Machine-learning estimates, not calculations

Ibam V6Si5(010) on Fm-3m Ca(100)
functional: ML-estimated r2SCAN+rVV10
work of separation (WoS): 2.07 J m-2

Ni3P(110) (I-4) deposited on SrBi2O4(100) (C2/m)
functional: ML-estimated r2SCAN+rVV10
remark: this method failed a lab check: work of separation
work of separation (WoS): 0.63 J m-2

TiO(20-1) (C2/m) deposited on Sc2S3(001) (Fddd)
functional: ML-estimated r2SCAN+rVV10
remark: this method failed a lab check: work of separation
work of separation (WoS): 1.17 J m-2

WC(11-20) (P-6m2) deposited on Nb5Si3(110) (I4/mcm)
functional: ML-estimated r2SCAN+rVV10
work of separation (WoS): 4.38 J m-2

P4/mmm CuAu(110) on P63/mmc YSF(10-10)
functional: ML-estimated r2SCAN+rVV10
remark: this method failed a lab check: work of separation
work of separation (WoS): 0.68 J m-2

CuAu(101) coating on Al-ended LiAlO2(101) (γ-LiAlO2 structure)
functional: ML-estimated r2SCAN+rVV10
remark: this method failed a lab check: a work of adhesion's change between two substrates
interfacial cleavage energy: 1.17 J m-2

I41md TaAs(101) on F-43m CdS(100)
functional: ML-estimated r2SCAN+rVV10
remark: this method failed a lab check: work of separation
work of separation (WoS): 2.42 J m-2

CaAgAs(0001) (P-62m) deposited on CaZn2P2(0001) (P-3m1)
functional: ML-estimated r2SCAN+rVV10
work of separation (WoS): 0.76 J m-2

LaPt2(111) (Fd-3m) deposited on NaRhO2(0001) (R-3m)
functional: ML-estimated r2SCAN+rVV10
remark: this method failed a lab check: work of separation
work of separation (WoS): 1.61 J m-2

Tl(0001) coating on Nb-ended Nb2AlC(0001) (211 MAX structure)
functional: ML-estimated r2SCAN+rVV10
remark: this method has passed no lab check, and failed one on pairs that react
interfacial cleavage energy: 2.4 J m-2

ZrRh3(100) (Pm-3m) deposited on VB2(10-11) (P6/mmm)
functional: ML-estimated r2SCAN+rVV10
work of separation (WoS): 4.35 J m-2

Rb2S(110) (Fm-3m) deposited on NiF2(110) (P42/mnm)
functional: ML-estimated r2SCAN+rVV10
work of separation (WoS): 0.65 J m-2

I-4 Cu2ZnGeTe4(100) on I-4 ZnAl2Te4(100)
functional: ML-estimated r2SCAN+rVV10
work of separation (WoS): 1.65 J m-2

YZn(100) (Pm-3m) deposited on Ca2SiO4(100) (Pnma)
functional: ML-estimated r2SCAN+rVV10
remark: this method failed a lab check: work of separation
work of separation (WoS): 1.04 J m-2

NbN(100) (Fm-3m) deposited on Sc2C(0001) (P-3m1)
functional: ML-estimated r2SCAN+rVV10
work of separation (WoS): 2.53 J m-2

Al(111) (Fm-3m) deposited on AlAs(100) (F-43m)
functional: ML-estimated r2SCAN+rVV10
remark: this method failed a lab check: work of separation
work of separation (WoS): 1.23 J m-2

YPt3(111) (Pm-3m) deposited on Y2C(0001) (R-3m)
functional: ML-estimated r2SCAN+rVV10
work of separation (WoS): 3.53 J m-2

P21/c Pd7Se2(001) on I4/mmm WSi2(110)
functional: ML-estimated r2SCAN+rVV10
work of separation (WoS): 3.09 J m-2

Li(110) coating on YF3(010) (β-YF3 structure)
functional: ML-estimated r2SCAN+rVV10
remark: this method failed a lab check: a work of adhesion's change between two substrates
interfacial cleavage energy: 0.72 J m-2

Fm-3m Th(110) on Pnma NiSi(111)
functional: ML-estimated r2SCAN+rVV10
work of separation (WoS): 3.39 J m-2

LuMg(100) (Pm-3m) deposited on NbAs2(20-1) (C2/m)
functional: ML-estimated r2SCAN+rVV10
work of separation (WoS): 3.23 J m-2

Sc(0001) coating on CaF2(111) (fluorite structure)
functional: ML-estimated r2SCAN+rVV10
remark: this method failed a lab check: a work of adhesion's change between two substrates
interfacial cleavage energy: 0.75 J m-2

P4/mmm TaRu(110) on Cmce CoGe2(110)
functional: ML-estimated r2SCAN+rVV10
work of separation (WoS): 4.25 J m-2

ThRh3(100) (Pm-3m) deposited on Cu15Si4(100) (I-43d)
functional: ML-estimated r2SCAN+rVV10
work of separation (WoS): 4.41 J m-2

Pm-3m FeCo(110) on P4/nmm LaCuOSe(100)
functional: ML-estimated r2SCAN+rVV10
remark: this method failed a lab check: work of separation
work of separation (WoS): 1.84 J m-2

Zn(0001) (P63/mmc) deposited on Mg(10-10) (P63/mmc)
functional: ML-estimated r2SCAN+rVV10
work of separation (WoS): 1.32 J m-2

TiO2(110) (P42/mnm) deposited on BaZnO2(10-10) (P3121)
functional: ML-estimated r2SCAN+rVV10
work of separation (WoS): 2.02 J m-2

ZrGe(001) (Pnma) deposited on Ho2O2Se(01-11) (P-3m1)
functional: ML-estimated r2SCAN+rVV10
remark: this method failed a lab check: work of separation
work of separation (WoS): 1.25 J m-2

TaC(100) (Fm-3m) deposited on MnPt(001) (P4/mmm)
functional: ML-estimated r2SCAN+rVV10
work of separation (WoS): 2.9 J m-2

Mo2GaC(0001) (P63/mmc) deposited on YPt2(111) (Fd-3m)
functional: ML-estimated r2SCAN+rVV10
work of separation (WoS): 4.52 J m-2

P4/nmm BiOI(001) on I4/mmm K2HgO2(001)
functional: ML-estimated r2SCAN+rVV10
work of separation (WoS): 0.24 J m-2

Na(100) (Im-3m) deposited on MnO2(100) (P42/mnm)
functional: ML-estimated r2SCAN+rVV10
remark: this method failed a lab check: work of separation
work of separation (WoS): 1.7 J m-2